Approximate values: calculated results with some random noise added.

The approximate r2SCAN+rVV10 with HSE06 band edges ΔEc (InOBr relative to GaS) for InOBr on GaS is -1.20 eV.
Applied to migration of the Si(Nb)–V(Nb) pair in columbium, approximate r²SCAN gives the activation energy for diffusion (Ea) as 3.42 eV.
The Em along [0 0 1] obtained with approximate HSE for S(i) migration in polar orthorhombic hafnium dioxide (+2 charge state) is 0.7 eV.
Question: For C on O's site next to Ca on Ga's site in β-Ga2O3 (C2/m) (remark: the host may rearrange around C_O–Ca_Ga(+3); C_O–Ca_Ga(+3) may not be converged; the host may rearrange around C_O–Ca_Ga(+1)), what is the (3+/+) defect level above the top of the valence band in approximate PBE0? Answer: about 2.88 eV.
Evaluating the max. ETS over solute jumps for migration of the Fe(Y)–V(Y) pair in bixbyite yttrium(III) oxide (-3 charge state, unpaired electrons: 5) with approximate HSE gives about 2.26 eV.
For reference, the approximate HSE06 + spin-orbit coupling ΔEc (AlAs relative to Al0.5625Ga0.4375As) for Al0.5625Ga0.4375As/AlAs on Al0.8125Ga0.1875As(001) is -0.28 eV.
The entry for a Σ19(331) grain boundary in Cu with substitutional S at the loose site (2-fold supercell) records the approximate r2SCAN (Ansatz, relaxing) segregation energy normalised per defect as -0.75 eV.
Within approximate PBE0, the (−/2−) defect level above the top of the valence band for the B–B complex (BSi–BSi) in sinoite (disilicon dinitride oxide) comes to 2.91 eV.
This section concerns the Zn–In complex (ZnGa–InGa) in β-gallia, whose (0/−) defect level above the top of the valence band in approximate PBE0 is 1.3 eV.
Going by approximate r²SCAN, the Eb (solute–vacancy, positive = attractive) for migration of the Au(Ir)–V(Ir) pair in iridium should be about 0.26 eV.
We report the approximate r2SCAN (VASP, unrelaxed, k points: 4) segregation energy with respect to a bulk site for S for Si in plane 4 (site 1, with 1 Ge and 3 Si as neighbours) at a contact of amorphous Ti0.33(Si,Ge)0.67 on Si0.5Ge0.5, sample 4 as about -0.6 eV.
Note that the approximate r²SCAN solute segregation energy ΔE_seg referenced to a bulk-like site in Ge for C in place of Ge at the interface of GaAs on Ge(001) (1.55×10¹⁴ per cm²) is -0.33 eV.
The approximate PBE0 functional places the (+/−) defect level above the top of the valence band for the N–Si complex (N(i)–Si(Hf)) in monoclinic hafnium dioxide at about 3.29 eV.
The table lists the approximate r2SCAN+rVV10 with HSE06 band edges Schottky barrier height for holes for P-421c Pd4Se(100) on F-43m GaAs(110) (remark: this method failed a lab check: a barrier's change between two metals on one substrate) as about 0.9 eV.
According to approximate HSE, the E_bind for neutral pair from neutral constituents (isolated defects minus complex) for F on O's site next to Zn on Al's site in alpha-Al2O3 (R-3c) equals about 8.13 eV.
Note on migration of the S(O)–V(O) pair in corundum aluminium oxide (+2 charge state): max. ETS over solute jumps with approximate HSE is about 2.1 eV.
For C on N's site next to a vacancy of N in wurtzite AlN (P63mc), approximate HSE gives the E_bind for neutral pair from neutral constituents (isolated defects minus complex) as 3.0 eV.
